Estimated by a model fitted to DFT

HfO<sub>2</sub> (space group Pca2<sub>1</sub>), Al atom occupying a Hf lattice site adjacent to an O interstitial (Al<sub>Hf</sub>–O<sub>i</sub>) by ML-DFT-HSE06 => binding energy (positive if they attract) (between neutral defects) 1.07 eV